Estimated by a model fitted to DFT

BeO (P63mc), Br migration by the vacancy mechanism, wurtzite, on O's site, paired with a vacancy of O, charge +3 by surrogate DFT-r2SCAN => migration barrier 3.1 eV
diamond-cubic C (Fd3̄m), vacancy-mediated Re diffusion on the C sublattice, -1 charge state by estimated DFT-r2SCAN => migration barrier 7.97 eV
h-BN (P6₃/mmc), Cl–O defect pair (Cl_{N}–O_{N}) by ML-DFT-HSE06 => binding energy (positive if they attract) (Cl_N(0) + O_N(0) → Cl_N–O_N(0)) 1.1 eV
ordered Hf₀.₅Zr₀.₅O₂ (Pc), Re–Na defect pair (Re_{Hf}–Naᵢ), atomically ordered alloy by estimated DFT-HSE06 (remark: shallow levels aren't counted) => transition level above valence band (-1/-2) 4.8 eV
Ga2O3 (C2/m), Te migration by the vacancy mechanism, β-phase, on O's site, paired with a vacancy of O, charge 0 by ML-predicted DFT-r2SCAN => migration barrier 3.59 eV
anatase TiO₂, Ge–vacancy defect pair (Ge_{Ti}–V_{Ti}) by ML-DFT-HSE06 (remark: shallow levels aren't counted) => transition level above valence band (0/-4) 1.88 eV
ZB InP, Hf–Na defect pair (Hf_{In}–Na_{In}) by ML-DFT-HSE06 => binding energy (positive if they attract) (Hf_In(+1) + Na_In(-2) → Hf_In–Na_In(-1)) 0.65 eV
2H-MoS₂ (P6₃/mmc), Be–H defect pair (Be_{Mo}–Hᵢ) by surrogate DFT-HSE06 => binding energy (positive if they attract) (Be_Mo(-2) + H_i(+1) → Be_Mo–H_i(-1)) 1.75 eV